Estimates from a network trained on simulations for possibly hypothetical materials (not first-principles results).

ML-r2SCAN run on orthorhombic V12NiPt3 (No. 47), Pt–Ni antisite pair, charge: 0 finished: antisite pair formation energy (nearby sites) = 0.05 eV
ML-r2SCAN run on hexagonal AgCdP (No. 194), P–Cd antisite pair, charge: 0 finished: antisite pair formation energy (nearby sites) = 1.83 eV
ML-r2SCAN run on monoclinic Na2PtSe3 (No. 12), Na–Pt antisite pair, charge: 0 finished: antisite pair formation energy (nearby sites) = 1.48 eV
ML-r2SCAN run on orthorhombic Mg2CaS3 (No. 43), Ca–Mg antisite pair, charge: 0 finished: antisite pair formation energy (nearby sites) = 0.66 eV
ML-r2SCAN run on tetragonal FeCu8 (No. 139), Fe–Cu antisite pair, charge: 0 finished: antisite pair formation energy (nearby sites) = -0.03 eV
ML-r2SCAN run on orthorhombic CaZn2As2 (No. 62), As–Zn antisite pair, charge: 0 finished: antisite pair formation energy (nearby sites) = 2.99 eV
ML-r2SCAN run on cubic Co3GaB (No. 221), Co–Ga antisite pair, charge: 0 finished: antisite pair formation energy (nearby sites) = 1.95 eV
ML-r2SCAN+rVV10 run on tetragonal Mg3MnS4 (No. 115), Mg–Mn antisite pair, charge: 0 finished: antisite pair formation energy (nearby sites) = -0.04 eV
ML-r2SCAN run on LuPd2 (P6222), Pd and Lu on each other's sites, charge: 0 finished: antisite pair formation energy (nearby sites) = 2.62 eV
ML-r2SCAN run on hexagonal SrHgAl (No. 186), Hg–Al antisite pair, charge: 0 finished: antisite pair formation energy (nearby sites) = 0.12 eV
ML-r2SCAN run on rhombohedral TiNbN2 (No. 166), Nb–Ti antisite pair, charge: 0 finished: antisite pair formation energy (nearby sites) = -0.13 eV
ML-r2SCAN run on orthorhombic Sc3Ni2Si3 (No. 63), Ni–Si antisite pair, charge: 0 finished: antisite pair formation energy (nearby sites) = 1.60 eV